Predictions of a model fitted to DFT for possibly hypothetical materials

At the ML-r²SCAN+rVV10 level, RbTlSi3S5O2 (space group C2/m, #12) shows an average electron effective mass of 1.19 mₑ.
At the ML-r²SCAN+U level, NaNbSb2O6 (space group P21, #4) shows an average electron effective mass of 1.65 mₑ.
At the ML-r2SCAN level, Ba8La8YZr8Sc7O48 (space group P21, #4) shows an average electron effective mass of 1.44 mₑ.
At the ML-r²SCAN+rVV10 level, C12H15P3O4 (space group P1, #1) shows an average electron effective mass of 5.7 mₑ.
According to ML-r2SCAN, YTaSb2IrAu (space group Pmn21, #31) has an average electron effective mass of 0.68 mₑ.
According to ML-r²SCAN+rVV10, In3SbSe6 (space group P21/m, #11) has an average electron effective mass of 0.40 mₑ.
According to ML-r2SCAN, In3Cu3O4F8 (space group Pm, #6) has an average electron effective mass of 2.18 mₑ.
At the ML-r²SCAN+U level, SrV2F6 (space group P-31m, #162) shows an average electron effective mass of 0.59 mₑ.
According to ML-r2SCAN, Cs2ZnTiO4 (space group I-4, #82) has an average electron effective mass of 0.84 mₑ.
According to ML-r2SCAN, Ba2As2O7 (space group P-1, #2) has an average electron effective mass of 0.51 mₑ.
At the ML-r²SCAN+U+rVV10 level, K2InNpBr6 (space group P21/c, #14) shows an average electron effective mass of 22.0 mₑ.
At the ML-r2SCAN level, Li2TiGe3H6N4O6 (space group P21/m, #11) shows an average electron effective mass of 3.8 mₑ.
According to ML-r²SCAN+rVV10, CaAl2Te4 (space group R-3m, #166) has an average electron effective mass of 0.255 mₑ.
According to ML-r2SCAN, Sr2BiAlO5 (space group P21, #4) has an average electron effective mass of 1.00 mₑ.
At the ML-r²SCAN+rVV10 level, Cu(IO3)(OH) (space group Pnma, #62) shows an average electron effective mass of 9.3 mₑ.
According to ML-HSE06, Sr4Ni2O7 (space group P21/c, #14) has an average electron effective mass of 4.4 mₑ.
According to ML-r²SCAN+U, Mn3V2Ga15O30 (space group P4/mbm, #127) has an average electron effective mass of 6.1 mₑ.
According to ML-r2SCAN, Li5BiF8 (space group P-1) has an average electron effective mass of 2.47 mₑ.
At the ML-r2SCAN level, CaSb2Te4 (space group P-1) shows an average electron effective mass of 0.29 mₑ.
At the ML-r²SCAN+rVV10 level, Rb2GeOSeCr (space group C2/m, #12) shows an average electron effective mass of 1.29 mₑ.
According to ML-r2SCAN, CsBa2Co2H11 (space group I4/mmm, #139) has an average electron effective mass of 1.06 mₑ.
At the ML-r2SCAN level, BaGa2O2(OH)4 (space group C2/c, #15) shows an average electron effective mass of 0.42 mₑ.
At the ML-r2SCAN level, NaOsF6 (space group Fm-3m, #225) shows an average electron effective mass of 16.0 mₑ.
According to ML-r²SCAN+U, CaVMoOF8 (space group P312, #149) has an average electron effective mass of 19.9 mₑ.
At the ML-r²SCAN+U level, AmV6O12 (space group C2, #5) shows an average electron effective mass of 8.1 mₑ.
According to ML-HSE06 with spin-orbit coupling where it matters, over all directions, CsRbTi2P2O10 (space group P1, #1) has an average electron effective mass of 4.4 mₑ.
According to ML-r2SCAN, NaTlGaHgF7 (space group Cc, #9) has an average electron effective mass of 1.33 mₑ.
At the ML-HSE06 with spin-orbit coupling where it matters, over all directions level, Al3BN4 (space group Pmn21) (carriers: electrons) shows an average electron effective mass of 0.45 mₑ.
At the ML-r2SCAN level, Al3SbO7 (space group Fmm2, #42) shows an average electron effective mass of 0.43 mₑ.
According to ML-r²SCAN+rVV10, Ba17Si3Sb2As12 (space group P42/nmc, #137) has an average electron effective mass of 1.29 mₑ.
According to ML-r2SCAN, Na2CoF8 (space group I213, #199) has an average electron effective mass of 22.5 mₑ.
At the ML-r2SCAN level, Cu3In2(AsO4)4 (space group P21/c, #14) shows an average electron effective mass of 13.3 mₑ.